Approximate values: calculated results with some random noise added.

The table lists the approximate r²SCAN+rVV10 with HSE06 band edges barrier height for electrons going from Zn2SnO4 to KHgF3 for Pm-3m KHgF3(110) on Imma Zn2SnO4(100) [spinel (110)] as about -0.05 eV.
The table lists the approximate HSE06 hybrid DFT binding energy E_b (neutral pair from neutral constituents, > 0 is attractive) for a vacancy on the oxygen sublattice paired with zinc on the indium site (V_O–Zn_In) in bixbyite indium(III) oxide (Ia-3) as 2.71 eV.
According to approximate r2SCAN meta-GGA, the energy at an interstitial site in the interface with respect to the main interfacial site for substitutional N on the Si site at the GaP/Si(001) interface (1.69×10¹⁴ cm⁻²) (remark: another sort of site lies lower) equals -0.31 eV.
Approximate r2SCAN meta-GGA | a vacancy on the oxygen sublattice (V_O) in alpha-quartz silica | (1-/0) level relative to the valence band maximum | about 6.59 eV
In this work, the Gibbs energy of GB segregation for mercury in palladium at 450 K at the approximate r2SCAN meta-GGA level is -0.30 eV.
System: the In0.25Al0.75As0.9375P0.0625/Ga0.9375Al0.0625As interface (substrate: GaAs0.9375Sb0.0625(001)); functional: approximate HSE06+SOC; barrier height for holes going from In0.25Al0.75As0.9375P0.0625 to Al0.0625Ga0.9375As: -0.26 eV.
According to approximate r2SCAN meta-GGA, the maximum E_saddle among steps that move the dopant for vacancy-assisted diffusion of substitutional platinum on rhodium sites in fcc rhodium metal equals about 1.63 eV.
